These calculated values have been blurred a little, so none is exact.

The approximate HSE06 result for the binding energy (positive if they attract) (between neutral defects) of a complex of B on a lattice site and Sn on a lattice site in cubic diamond (C) is about 1.94 eV.
When a bilayer with SnS on top of WSi₂N₄ is treated with approximate r2SCAN+rVV10 with HSE06 band edges, the electron barrier from the lower sheet into the upper is about -0.54 eV.
For a complex of a Ge-on-Ga substitution and H at an interstitial site in GaN, the transition level below conduction band (+2/0) at the approximate HSE06 level of theory is about 0.79 eV.
Note on N_Si at the GaP/Si(001) heterointerface (areal density 1.69 × 10¹⁴ cm⁻²) (remark: another sort of site lies lower): shift of the band offsets (GaP less Si) with approximate HSE06 is 0.0 eV.
Evaluating the upper bound on the migration barrier (in all three dimensions) for diffusion of interstitial Pd in YF₃ (Pnma, orthorhombic, net charge 0) with approximate r2SCAN gives about 1.06 eV.
For the shift of the electron barrier of substitutional Sn on Si site 1 of plane 5, with 4 Si nearest neighbors, in sample 3 of an amorphous Mo₀.₃₃Si₀.₆₇ contact to Si, approximate r2SCAN (VASP, relaxed, force limit: 0.01, spin orbit: False) yields about 0.04 eV.
For the migration barrier (in all three dimensions) for Ni migration by the interstitial mechanism in Al2O3 (R-3c, corundum, charge +2, unpaired electrons: 2) (remark: By the program's test, r2SCAN's top is a crossing of two electronic states, and not a smooth saddle), the approximate HSE06 value is 3.10 eV.
The table lists the approximate r2SCAN+rVV10 work of separation for TiAl(101) on Si2N2O(110) (sinoite structure) (remark: this method failed its lab check) as 2.29 J/m².
The approximate r2SCAN (VASP, unrelaxed, k points: 4) segregation energy from the bulk for Se for Si in plane 1 (site 2, with 2 Ti and 3 Si as neighbours) at a contact of amorphous Ti0.50Si0.50 on Si, sample 13 is -1.52 eV.
The approximate HSE06 number for the transition level below conduction band (+3/+1) of a complex of a C-on-O substitution and H at an interstitial site in m-ZrO₂ is about 1.69 eV.
The approximate r2SCAN data give the segregation energy per defect for a Σ11(332) grain boundary in Mo with substitutional O at the loose site as -0.90 eV.
